ML estimates:

Formula, Symmetry, Method, Remark, Predicted smallest valence-to-conduction band separation at the same k-point [eV]
GaF3, Pm-3n, ML-r2SCAN, -, 6.06
Cu₂Nd₂O₃I₂, C2, ML-HSE06, 4f levels left out, 3.35
FeTiP₂O₆, R3, ML-r²SCAN+U, -, 1.72
Cs₂IrO₅, Pnma, ML-r2SCAN, -, 0.52
Fr₃RbTe₂, P4̄m2, ML-HSE06, -, 2.31
Rb₄(O₂)₆I, Im3̄, ML-r2SCAN, -, 0.38
Ba2Bi4PbO10, P1, ML-HSE06, -, 2.72
BaLa₃Cr₂Ru₂O₁₂, P1, ML-r2SCAN, -, 0.27